Machine-learning estimates, not calculations

Compound & Theory & Work of separation [J m⁻²] \\
\hline
Ta$_{2}$Si(112)/Al(111) junction & ML-predicted r²SCAN+rVV10 & 3.32 \\